Surrogate-model predictions

Compound, Space group, Case, Theory, Remark, Result
polar orthorhombic HfO2, -, complex of substitutional Li on the Hf sublattice and W replacing a Hf atom, surrogate HSE06, -, energy released by the reaction Li_Hf(-3) + W_Hf(-3) → Li_Hf–W_Hf(-6) -1.14 eV
4H-SiC, -, Fe on Si's site next to N on C's site, ML-predicted HSE06, shallow levels aren't counted, transition level above valence band (+1/0) 0.57 eV
WC-type TaN, -, Pt_N bound to a nearest-neighbour N vacancy, ML-r2SCAN, -, migration enthalpy 4.93 eV
α-quartz SiO2, -, B at a site normally held by Si directly beside a single O interstitial, ML-predicted HSE06, shallow levels aren't counted, "0/-1 level, VBM-referenced 3.25 eV"
bixbyite In2O3, -, V_In-Ni_i complex, estimated HSE06, -, binding energy of the neutral pair 3.74 eV
bulk 2H-WS2, -, Al on the W sublattice immediately neighbouring one Sb atom in place of a host W atom, surrogate HSE06, shallow levels aren't counted, -3/-4 level relative to the VBM 1.46 eV
hexagonal La2O3, P-3m1, complex of the Te_O substitutional defect and one Si atom in place of a host La atom at nearest-neighbour separation, ML-estimated HSE06, -, binding energy for all-neutral constituents 1.31 eV
ZrO2, -, "interstitially diffusing Co carrying total charge 0, monoclinic", ML-HSE06, -, migration energy 2.04 eV
wurtzite BeO, P63mc, nearest-neighbour pair of Ag at a site normally held by Be and substitutional Li on the Be site, estimated HSE06, -, pair binding energy at total charge -2 -0.63 eV
"crystalline InGaZnO4, with Ga and Zn ordered in rows", -, Na on Zn's site next to a vacancy of In, estimated HSE06, -, binding energy for all-neutral constituents 1.16 eV
InP, F-43m, "migration of interstitial Au, zinc-blende, charge -1", ML-predicted r2SCAN, -, migration barrier 0.74 eV
C, -, "Al interstitial, q = 0, diamond-cubic", estimated HSE06, -, migration energy 1.42 eV